# ML estimates for known or invented materials (not simulated directly)

Calculations on Fe2H2N8O3Ru in C2/c, No. 15 with ML-r2SCAN+rVV10 yield a vibrational free energy (298 K) of 100 meV/atom.